Q: What does ML-r2SCAN meta-GGA give for In4NbZn5 [Amm2]?
A: The formation energy from the elements is -0.02 eV per atom.

Q: What does an ML model of the study of a defect (r2SCAN, against HSE06's band edges) give for Ta on the Mo site (Ta_Mo) in MoSr₃O₆ [#148] (remark: further charges may be stable)?
A: The E_f(defect) at EF = (EV + EC)/2 for the most favorable chemical potentials is 0.47 eV.

Task: estimate the ML-r2SCAN meta-GGA result for Hf11TaPt2C6 [C2/m].
Answer: formation energy from the elements -0.89 eV per atom

Q: What does ML-r2SCAN meta-GGA give for the (301) surface plane of Ga₈Mn₄Ca [#139]?
A: The work function φ is 4.05 eV.

Q: What does ML-r2SCAN meta-GGA give for a neutral Y monovacancy (V_Y) in Cr₂ScYB₈ [#26] (in the yttrium-rich limit)?
A: The E_form is 5.19 eV.

Q: What does ML-r2SCAN meta-GGA give for Cs₃MoO₈ [#121]?
A: The average LTC at 300 K excluding isotope scattering, from r2SCAN Boltzmann transport calculations is 0.59 W/m·K.

Task: estimate the ML-r2SCAN+rVV10 result for Hf₃Ge₂(100) on a PbClF(001) substrate (remark: this method failed a lab check).
Answer: interface separation energy 1.21 J/m2

Q: What does ML-r2SCAN with HSE06 band edges give for Au3Cu on GaSb(001) (remark: this method failed a lab check)?
A: The n-type SBH is 0.41 eV.